Estimates, from a fitted model

# ML-estimated volume per atom [Å³]; ML-estimated point of fusion [K]
TbS₂: 20, 1893
NaMgAlWO6: 10.5, 1594
(NH₄)₂SnBr₆ (Fm3̄m): 17.4, 487
TbCeSn₂: 28, 1779
DyH4V3O11: 11.6, 951
YbGd3Er3Mg12Au6: 23, 1195
Cs₂HfFe₂CoF₁₂: 16.0, 1127
AlCdBiS: 27, 1014
Li₈Cd₃Ge₄S₂N₆O₁₀: 12.7, 1230
Co₆TeAs₂O₁₇: 11.0, 1375
MgAlAg2: 17.0, 1092
BHO₄Zn₂: 11.2, 1204
Sr₃FeO: 29, 1083
Li₃Te₃AsP₂O₁₅: 12.8, 987
Mn₀.₂Co₀.₈PS₃: 19.8, 998
BeH₁₀C₆O₂: 9.1, 333
KCaAlCl₆: 28, 776
KNa4ErSb2O9: 13.9, 1549
Lu₄Ga₂O₉: 13.1, 2301
Ag₄PH₆AuN₂F₆: 12.4, 541
LiHg₂ClO₂: 17.1, 874
NaTaO₂Cl: 15.6, 1319
AgIn(WSe₄)₂: 24, 1041
Dy₄Ge₃S₁₂: 23, 1429